Q: What does ML-r²SCAN give for Pd2 Sc3 (space group P4/mbm)?
A: The plasmonic quality factor −ε1/ε2 at 633 nm is 0.45.

Q: What does ML-r²SCAN give for Ba2 Pt7 Rh12 (space group C2/m)?
A: The ρ0λ product is 12.9 ×10⁻¹⁶ Ω m².